Compound & Symmetry & Case & Functional & Remark & Result \\
\hline
Cs2SrAs2O6 & R-3m & neutral O vacancy, O-rich & ML-r2SCAN & - & defect formation energy 3.1 eV \\
Sn(100) on Sc2Si2O7(111) (thortveitite structure) & - & - & ML-r2SCAN+rVV10 & this method failed a lab check & work of separation 0.4 J/m² \\
FeZnB2 & I41md & - & ML-r2SCAN & - & estimated band gap 0.0 eV \\
amorphous Si58Ti36Y6 oxide & - & - & ML-r2SCAN & a learned potential made the glass & formation energy -3.0 eV/atom \\
MgTiF6 & R-3 & (2-1-16) surface & ML-r2SCAN & - & surface energy 0.6 J/m² \\
ordered Mg₀.₅Zn₀.₅O & Pmc2₁ & temperature: 300 & ML-r2SCAN & - & mean lattice thermal conductivity with one isotope of each element at 300 K by the Boltzmann equation in r2SCAN 37 W/(m K) \\
Ge2O3(TeO3) & P31m & - & ML-HSE06 with spin-orbit coupling where it matters, over all directions & - & mean electron mass 0.6 electron masses \\
Ag1 F15 Mo2 Na2 Tc1 & C2/c & - & ML-r2SCAN & - & shear modulus 13 GPa \\
single-layer Sb₂Te₃ supported on ZrSiTe & - & - & ML-r2SCAN+rVV10 & - & unrelaxed work of separation 0.3 J/m² \\
Cu1 Ga1 Se1 Te1 & I2₁2₁2₁ & Si-for-Ga substitution (SiGa) & an ML model of the study of a defect (r2SCAN+rVV10, against HSE06's band edges) & further charges may be stable & defect's formation energy in mid-gap, under the growth that favours it 0.7 eV \\
amorphous As29S46Te25 & - & - & ML-r2SCAN+D3 & a learned potential made the glass & estimated gap without tail states 1.4 eV \\
N1 Nb2 O5 Y1 & P1̄ & - & ML-HSE06 & - & estimated band gap 3.6 eV \\
a-SiO₂/a-HfO₂ interface with Ge–Au oxide interlayer (cation ratio 50:50) & - & - & ML-r2SCAN & a learned potential made the glass; this method failed a lab check; the HfO2 is largely crystalline & threshold shift -0.54 V \\
a-Ti₀.₆Si₀.₄O₂/single-layer WSe₂ heterojunction & - & - & ML-r2SCAN with hybrid band edges & a learned potential made the glass; this method failed a lab check & electron barrier 0.2 eV \\
non-crystalline Se₇₄Sb₂₆ & - & - & ML-r2SCAN+D3 & a learned potential made the glass & formation energy -0.1 eV/atom \\
AgF·H2O & Pnma & - & ML-r2SCAN & - & static permittivity 7 \\
Ba1 Bi2 O6 & R3 & Bi-on-Ba antisite (BiBa) & ML-r2SCAN with HSE06 band edges & further charges may be stable & transition level above valence band (+1/0) 2.4 eV \\
Al₀.₁₂₅Ga₀.₈₇₅Sb/In₀.₅₆₂₅Al₀.₄₃₇₅As₀.₃₁₂₅Sb₀.₆₈₇₅ heterojunction, coherently strained to (001)-oriented AlSb & - & - & ML-HSE06+SOC & this method failed a lab check & hole barrier from the first layer into the second 0.3 eV \\
Ba1 Pd1 S2 & Cmcm & Br-for-S substitution (BrS), growth conditions giving the lowest defect formation energy & ML-r2SCAN+rVV10 with HSE06 band edges & further charges may be stable & formation energy with Fermi level in mid gap 1.0 eV \\
non-crystalline La₂O₃–HfO₂–Al₂O₃ (32.8 mol% La₂O₃, 47.3 mol% HfO₂, 19.8 mol% Al₂O₃) & - & - & ML-r2SCAN+rVV10 & a learned potential made the glass & density 6.6 g/cm³ \\
Hf1 Mn1 Zn2(221) slab & Fm3̄m & - & ML-r2SCAN & - & surface energy 1.8 J/m² \\
Ba1 In1 Pt2 & P6₃/mmc & - & ML-r2SCAN & - & estimated band gap 0.0 eV \\
I4/mcm Ir3Si(110) on P4/ncc Sr3SiO5(101) & - & - & ML-r2SCAN+rVV10 with HSE06 band edges & this method failed a lab check & electron barrier 3.0 eV \\
Cd5 In2 Se8 & I4̄m2 & - & ML-r2SCAN+rVV10 & - & hole mass 0.8 m_e \\
Ba1 Ca3 Pt1(010) slab & Pmn2₁ & - & ML-BEEF-vdW, on RPBE's structures & - & adsorption energy of Cl by BEEF-vdW -3.0 eV \\
non-crystalline MgO–SiO₂ (73 mol% MgO, 27 mol% SiO₂) & - & - & ML-r2SCAN & a learned potential made the glass & static dielectric constant 9 \\
Ca1 Fe1 O12 P3 Ti1 & Cc & - & ML-HSE06 & - & electronic permittivity 3.2 \\
loellingite FeAs₂(101)/rosiaite-type PbSb₂O₆(101̄2) heterointerface & - & - & ML-r2SCAN+rVV10 with HSE06 band edges & - & valence offset (film less substrate) 1.8 eV \\
Al1 In2 Nb1 Ni1 O8 & Fd3̄m & calculated at 300 K & ML-r2SCAN+U & - & isotopically pure lattice thermal conductivity 5 W/(m K) \\
ZrI2 & P21/m & - & ML-r2SCAN+rVV10 & - & hole mass 1.0 m_e \\
Si(110) with a Ti₃Au overlayer, with Pt segregation & - & - & ML-r2SCAN with HSE06 band edges & this method failed a lab check & electron barrier 0.5 eV \\
solid solution of gold in aluminum at a temperature of 500 K & - & - & ML-r2SCAN & - & free energy of segregation to grain boundaries -0.5 eV \\